However they are worded, all statements below give machine-learned estimates of the named method's results, not calculations or measurements. Some random noise has been added.

We report the estimated DFT-HSE06 complex binding energy (neutral defects, energy cost of separating the pair) for a pair made of interstitial niobium and interstitial cobalt in zinc-blende cadmium telluride (F-43m, cubic) as about 2.58 eV.
Using estimated DFT-HSE06, we find that the binding energy of the complex for neutral defects (isolated defects minus complex) for S$_{\mathrm{i}}$-C$_{\mathrm{i}}$ in CaF$_2$ (calcium fluoride) (Fm$\bar{3}$m, No. 225) is 4.6 eV.
Question: For selenium incorporated on the nitrogen sublattice complexed with an interstitial fluorine atom in h-BN, what is the complex binding energy (positive if bound) for neutral pair from neutral constituents in estimated DFT-HSE06? Answer: 4.3 eV.
For the Nb adatom and a single Zr adatom side by side in 1L WS2, the complex binding energy (sum of the two neutral formation energies minus that of the neutral pair) expected from estimated DFT-HSE06 is about 3.5 eV.
Modelling the Bi_O–Hf_i complex in cuprite cuprous oxide with estimated DFT-HSE06, one finds that the binding energy (positive if they attract) (between neutral defects) is 1.25 eV.
Within the estimated DFT-HSE06 approximation, the pairing energy (neutral defects, energy cost of separating the pair) for the Si vacancy complexed with substitutional Li on the N site (V<sub>Si</sub>–Li<sub>N</sub>) in Si<sub>2</sub>N<sub>2</sub>O (Cmc2<sub>1</sub>, No. 36) takes the value 6.38 eV.
